Surrogate-model predictions for possibly hypothetical materials.

[an ML model of a dielectric-dependent hybrid with spin–orbit coupling] LaAl0.75In0.25O3/Sr0.5Pb0.5SnO3 interface on a (001) BiSc0.75In0.25O3 substrate (remark: this method failed a lab check): conduction band discontinuity ΔE_c (positive if higher in Sr0.5Pb0.5SnO3) = -2.34 eV
[ML-DFT (r2SCAN)] CuAl2/CdS(000-1): γ_int = 0.05 J m⁻²
[ML-r²SCAN+rVV10] rock salt-structured KBr(001)/Be(0001) interface (remark: this method failed a lab check): ideal work of separation = 0.25 J m⁻²
[ML-r²SCAN and r²SCAN+rVV10] AlSAt (space group Pca21): static dielectric constant = 6.9